Compound & Symmetry & Case & Functional & Remark & Result \\
\hline
La$_{14}$Ti$_{12}$O$_{45}$ & P$\bar{3}$ & - & ML-r2SCAN & - & mean lattice thermal conductivity with one isotope of each element at 300 K by the Boltzmann equation in r2SCAN 1.95 W/(m K) \\
Na2In2SnSe6 & C2/m & neutral Se vacancy, Se-rich & ML-r2SCAN+rVV10 & - & defect formation energy 1.97 eV \\
melt-quenched amorphous Zn$_{0.53}$Sc$_{0.36}$B$_{0.11}$O$_{1.24}$ & - & - & ML-r2SCAN+rVV10 & a learned potential made the glass & density 4.54 g/cm³ \\
Sc3Ru2In3 & P-62m & - & ML-r2SCAN & - & plasma frequency 3.94 eV \\
Mn$_{6}$Sn$_{2}$Ge$_{4}$Ir$_{3}$ & P2$_{1}$3 & - & ML-r2SCAN & - & shear modulus 45.1 GPa \\
amorphous Ti67As28Ta5 oxide & - & - & ML-r2SCAN & a learned potential made the glass & formation energy -2.55 eV/atom \\
film of Y$_{2}$SiO$_{5}$(10$\bar{1}$) on MgGeAs$_{2}$(001) & - & - & ML-r2SCAN+rVV10 with HSE06 band edges & - & valence offset (film less substrate) -3.70 eV \\
monolayer α-In2Se3 (octahedral In down) on Nb(110) & - & - & ML-r2SCAN+rVV10 & - & unrelaxed work of separation 5.91 J/m² \\
RaZrN$_{2}$ & Cmc2$_{1}$ & - & ML-HSE06 & - & predicted band gap 2.40 eV \\
SiO$_{2}$/HfO$_{2}$ (amorphous, oxide dipole layer with Ce/Ta = 50/50) & - & - & ML-r2SCAN & a learned potential made the glass; this method failed a lab check; the HfO2 is largely crystalline & threshold shift -0.438 V \\
film of Ni$_{2}$Ge on H-terminated diamond(001) & - & - & ML-r2SCAN & - & interface energy 1.55 J/m² \\
Ag$_{2}$KFrF$_{8}$ & R$\bar{3}$m & - & ML-HSE06 & - & predicted band gap 3.53 eV \\
BaNbVCo$_{2}$Sb$_{2}$As$_{8}$ & P1 & - & ML-r2SCAN & - & shear modulus 48.2 GPa \\
Pd (palladium) & Fm$\bar{3}$m & dilute Al impurity & ML-r2SCAN & - & heat of solution from its element -2.68 eV \\
Ce$_{3}$NaPb$_{4}$ & Cmcm & (110) face & ML-r2SCAN & - & surface energy 0.69 J/m² \\
PdBi$_{2}$–monolayer MoSSe (Se side down) interface & - & - & ML-r2SCAN+rVV10 & - & unrelaxed work of separation 0.35 J/m² \\
C$_{4}$H$_{10}$Cl$_{2}$CoN$_{2}$ & C2/c & - & ML-HSE06 & - & electronic permittivity 2.71 \\
Ir(001) on a β-gallia-structured Ga$_{2}$O$_{3}$(010) substrate & - & - & ML-r2SCAN+rVV10 with HSE06 band edges & - & electron barrier 1.25 eV \\
Y$_{6}$ZnSbPO$_{15}$ & P2$_{1}$ & - & ML-r2SCAN & - & mean electron mass 0.73 electron masses \\
YGa$_{7}$N$_{8}$ & Cm & - & ML-r2SCANh & - & static permittivity 10.7 \\
Ba$_{2}$Ca(BO$_{3}$)$_{2}$ & C2/m & potassium incorporated on the barium sublattice & ML-r2SCAN with HSE06 band edges & further charges may be stable & transition level above valence band (0/-1) 1.16 eV \\
C$_{22}$H$_{24}$O$_{8}$ & P$\bar{1}$ & - & ML-r2SCAN+rVV10 & - & mean electron mass 6.5 electron masses \\
BaTb2CaO5 & Pnma & - & ML-r2SCAN, quasi-harmonic to first order & - & mean linear thermal expansion at 300 K by r2SCAN 10.9 10⁻⁶/K \\
SrNb2O4 & Pbcm & N on O's site & ML-HSE06 & further charges may be stable & transition level above valence band (0/-1) 0.06 eV \\